README: all listed values are machine-learned estimates of what the stated method would give and should not be cited as calculations or measurements. Some random noise has been added.

In ML-estimated HSE06, the binding energy of the complex for neutral pair from neutral constituents (energy released on pairing) associated with substitutional Ni adjacent to substitutional Au in germanium is about 0.1 eV.
Note that the ML-estimated HSE06 binding energy (positive if they attract) (between neutral defects) for a defect pair of Ru on the Si site and a Nb interstitial (Ru$_{\mathrm{Si}}$–Nb$_{\mathrm{i}}$) in zincblende Si$_{0.5}$Ge$_{0.5}$ (an ordered alloy) is 1.5 eV.
Entry for the nickel-fluorine pair (Ni_i–F_i) in zinc blende Si0.5Ge0.5 (ordered arrangement of the alloy atoms): ML-estimated HSE06 binding energy (positive if they attract) (between neutral defects) = 0.80 eV.
The table lists the ML-estimated HSE06 binding energy (neutral pair from neutral constituents, energy cost of separating the pair) for P on Ge's site next to interstitial F in zinc-blende SiGe (F-43m, an ordered alloy) as about 1.42 eV.
Modelling a defect pair of the lithium interstitial and aluminum incorporated on the silicon sublattice in zinc-blende Si₀.₅Ge₀.₅ (F4̄3m, cubic, alloy in an ordered configuration) with ML-estimated HSE06, one finds that the binding energy (positive if they attract) (between neutral defects) is 1.27 eV.
